Surrogate-model predictions

- sapphire (alumina), complex of magnesium at the aluminum position and a vanadium interstitial: ML-HSE binding energy (positive if they attract) (Mg_Al(-1) + vanadium_i(0) → Mg_Al–vanadium_i(-1)) 0.26 eV
- bulk hexagonal BN, Cl_N-Ti_B complex: estimated HSE06 (remark: shallow levels aren't counted) energy of the +3/+2 transition above the valence band top 0.78 eV
- anatase TiO2, Ga_Ti-N_O complex: ML-estimated HSE06 (remark: shallow levels aren't counted) +4/-2 ionization level above the VBM 2.32 eV
- GaAs in F-43m, vacancy-assisted C on As sites (with V_As) [0], zinc-blende: ML-r2SCAN hopping barrier for long-range diffusion 2.59 eV
- monoclinic HfO2, Sn occupying one Hf site in the first coordination shell of the Ag-on-Hf substitution: ML-HSE06 binding energy of the +1 complex 0.15 eV
- β-Si3N4 in P63/m, Si vacancy paired with Cd on the Si sublattice at nearest-neighbour distance: surrogate HSE06 reaction energy gain for Cd_Si(+1) + v_Si(0) → Cd_Si–v_Si(+1) 2.62 eV
- 4H-SiC, substitutional Sb on the Si sublattice next to a F_i interstitial: ML-predicted HSE06 (remark: shallow levels aren't counted) position of the +2/0 level above the VBM 0.41 eV
- monoclinic ZrO2, complex of scandium in place of one zirconium atom and a Zr_i interstitial: estimated HSE06 defect-pair binding energy for Sc_Zr(-1) + Zr_i(+3) → Sc_Zr–Zr_i(+2) 1.12 eV